Estimated by a model fitted to DFT

According to ML-predicted hybrid DFT (HSE06), Ti on Hf's site next to interstitial Li in HfO2 (Pca21) has an association energy (energy released on pairing) for Ti_Hf⁻² + Liᵢ⁻¹ → (Ti_Hf-Liᵢ)⁻³ of 0.11 eV.

At the ML-predicted hybrid DFT (HSE06) level, a C–Sb defect pair (CSi–SbC) in 3C-SiC (F4̄3m) shows an association energy (energy released on pairing) for p-type limit, EF = Ev of 1.55 eV.